Approximate values from a learned model for real and hypothetical materials (not first-principles results)

According to ML-r2SCAN, the (10-12) surface of AmNp2O6 in P-3m1 has a surface formation energy of 0.98 J m-2. At the ML-r2SCAN level, the (001) surface of Fe5NiPt4 in P4/mmm shows a surface formation energy of 2.20 J m-2. At the ML-r2SCAN level, the (1 0 0) surface of Zn7Pd16Th6 in Fm-3m shows a surface formation energy of 1.40 J m-2. According to ML-r2SCAN, the (21-31) surface of Am6IrO12 in R-3 has a surface formation energy of 0.96 J m-2.